Estimated by a model fitted to DFT

YP(100)/PtGe$_2$(110); surrogate r2SCAN+rVV10; interface separation energy 1.16 J/m2
Mg$_2$Ge(111)/TlErS$_2$(0001); surrogate r2SCAN+rVV10; interface separation energy 0.33 J/m2
TiC(100)/Ag$_3$Sn(021); surrogate r2SCAN+rVV10; interface separation energy 1.59 J/m2
BeO(10$\bar{1}$0)/CaGa$_4$O$_7$(100); surrogate r2SCAN+rVV10; interface separation energy 1.77 J/m2
Co(0001) on top of Sr-terminated orthorhombic perovskite-type SrHfO$_3$(010); surrogate r2SCAN+rVV10 (remark: this method failed a lab check: a work of adhesion's change between two substrates); work of interfacial separation per unit area 1.27 J/m2
Fd-3m ScNi2(100) on P63/m Nb3Se4(10-10); surrogate r2SCAN+rVV10; interface separation energy 2.24 J/m2
R3m GeTe(11-20) on Fm-3m PbS(111); surrogate r2SCAN+rVV10; interface separation energy 0.32 J/m2
Pd$_5$B$_2$(201)/K$_3$As(10$\bar{1}$1); surrogate r2SCAN+rVV10 (remark: this method failed a lab check: work of separation); interface separation energy 1.37 J/m2
Pbcn V2C(110) on P4/mmm PdHg(101); surrogate r2SCAN+rVV10; interface separation energy 3.34 J/m2
HfRu(110)/ScSi(001); surrogate r2SCAN+rVV10; interface separation energy 2.83 J/m2
Sc$_2$C(01$\bar{1}$1)/RuB$_2$(110); surrogate r2SCAN+rVV10; interface separation energy 4.09 J/m2
Cmcm ScSi(111) on I4/mmm Bi2O2Se(112); surrogate r2SCAN+rVV10 (remark: this method failed a lab check: work of separation); interface separation energy 1.35 J/m2